Machine-learning estimates for possibly hypothetical materials.

With ML-DD-RSH-CAM, we obtain for Sb on Ge's site in GeTe (R3m) (remark: further charges may be stable) a transition level ε(0/−) measured from the VBM of 0.50 eV.

With ML-r2SCAN+rVV10, we obtain for the Fm-3m Ag(110)/R-3 SbI3(10-11) interface (remark: this method failed a lab check) a work of separation per unit area of 0.77 J/m².

Calculations on Al on Ti's site in Sr6TiO8 (Fm-3m) with ML-HSE06 (remark: further charges may be stable) yield a transition level ε(0/−) measured from the VBM of 0.96 eV.

With ML-r2SCAN+rVV10, we obtain for the Immm Ti3B4(001)/P6_3/mmc WSe2(0001) interface (remark: this method failed a lab check) a work of separation per unit area of 1.13 J/m².

With ML-r2SCAN+rVV10, we obtain for Im-3m Cs(110) on I4/mmm Bi2O2Se(103) (remark: this method failed a lab check) a work of separation per unit area of 0.79 J/m².

Calculations on an AgTaO3/LaGaO3 heterostructure, pseudomorphic on La0.5Y0.5Ga0.25Sc0.75O3(001) with an ML model of a dielectric-dependent hybrid + SOC (remark: this method failed a lab check) yield a conduction-band offset (LaGaO3 minus AgTaO3) of 1.77 eV.

Calculations on CdMn2S3 (Pc) (carriers: electrons) with ML-HSE06 with spin-orbit coupling where it matters, over all directions yield an electron effective mass of 0.40 m0.

With ML-r2SCAN+rVV10 with HSE06 band edges, we obtain for α-In2Se3 monolayer (octahedral In down) contacted by PdTe2 (remark: this method failed a lab check) a barrier height ΦBn of -0.30 eV.

Calculations on amorphous Ge82Sc18 oxide with ML-r2SCAN+rVV10 (remark: a learned potential made the glass) yield an elastic modulus of 60 GPa.

Calculations on a neutral vacant Se site in AgAlSiSe4 (I-4) (Se-rich) with ML-r2SCAN+rVV10 yield a defect formation enthalpy ΔHf of 2.58 eV.

Calculations on amorphous lanthanum silicon hafnium oxide (La0.72Si0.18Hf0.1O1.64) with ML-r2SCAN+rVV10 (remark: a learned potential made the glass) yield a density ρ of 6.07 g/cm3.

Calculations on the Pm-3m CuAu3(111)/Fm-3m YSb(100) interface with ML-r2SCAN+rVV10 (remark: this method failed a lab check) yield a work of separation per unit area of 1.61 J/m².